A fitted model's guesses for real and hypothetical materials (not first-principles results)

ML-r2SCAN+rVV10 run on TiSi(210) (FeB structure)/Tl(0001) interface (remark: this method failed a lab check) finished: work of separation = 1.19 J/m²
ML-r2SCAN+rVV10 run on YVO4(110) (zircon structure)/Tl(0001) interface (remark: this method failed a lab check) finished: work of separation = 0.40 J/m²
ML-r2SCAN+rVV10 run on CuAu(101) on WSi2(110) (molybdenum disilicide structure) (remark: this method failed a lab check) finished: work of separation = 2.81 J/m²
ML-r2SCAN+rVV10 run on MgF2(101) (rutile structure)/Sb(0001) interface (remark: this method failed a lab check) finished: work of separation = 0.21 J/m²
ML-r2SCAN+rVV10 run on RuO2(110) (rutile structure)/Pd(111) interface (remark: this method failed a lab check) finished: work of separation = 1.88 J/m²
ML-r2SCAN+rVV10 run on Y2O3(110) (bixbyite structure)/Pb(111) interface (remark: this method failed a lab check) finished: work of separation = 0.67 J/m²
ML-r2SCAN+rVV10 run on NbC(001) (rock salt structure)/Pt(001) interface (remark: this method failed a lab check) finished: work of separation = 3.49 J/m²
ML-r2SCAN+rVV10 run on NbB(010) (CrB structure)/Pt3Sn(111) interface (remark: this method failed a lab check) finished: work of separation = 4.40 J/m²
ML-r2SCAN+rVV10 run on Hf(0001) on MoN(10−11) (δ-MoN structure) (remark: this method failed a lab check) finished: work of separation = 4.95 J/m²
ML-r2SCAN+rVV10 run on Ta(110) on N-ended Ta2N(0001) (ε-Fe2N structure) (remark: this method failed a lab check) finished: work of separation = 5.17 J/m²
ML-r2SCAN+rVV10 run on IrSi(011) (MnP structure)/Sb(0001) interface (remark: this method failed a lab check) finished: work of separation = 1.11 J/m²
ML-r2SCAN+rVV10 run on Ta-terminated Ta2B(001) (CuAl2 structure)/Ni(001) interface (remark: this method failed a lab check) finished: work of separation = 5.60 J/m²